## crystalline TcCa on amorphous HfO2
ML-DFT (r2SCAN) results
remark: a learned potential made the glass
work per unit area to separate the interface without relaxation: 3.2 J/m²

## HfNbZn4In2Ge2 (Pmmm), Zn and Hf on each other's sites, charge: 0
ML-DFT (r2SCAN) results
energy cost of swapping two nearby atoms: 1.4 eV

## Fm-3m Au(111) on P-3m1 Nd2O2S(0001)
ML-r2SCAN+rVV10 with HSE06 band edges results
remark: this method failed a lab check; 4f levels left out
electron injection barrier: 2.2 eV

## β-(In0.125Ga0.875)2O3/β-Al1.25In0.25Ga0.5O3 heterostructure (substrate: β-AlGaO3(−201))
an ML model of a dielectric-dependent hybrid + spin-orbit coupling results
remark: this method failed a lab check
valence band discontinuity ΔEv (positive if higher in β-In0.25Ga1.75O3): 0.3 eV

## ZrGeO4(001) [I41/a]/BaS3(001) [P-421m] interface
ML-r2SCAN+rVV10 with HSE06 band edges results
valence band discontinuity ΔEv (positive if higher in ZrGeO4): -2.4 eV

## bilayer MgPTe3
ML-r2SCAN+rVV10 results
remark: this method failed a lab check
work of separation: 0.25 J/m²

## Mn3NbFePd3 (P4mm)
ML-DFT (r2SCAN) results
formation enthalpy: -0.2 eV/atom

## Ge2TeSe (R3m), interstitial H
ML-hybrid DFT (HSE06) results
remark: further charges may be stable
trap level Et − Ev (0/−1): 0.0 eV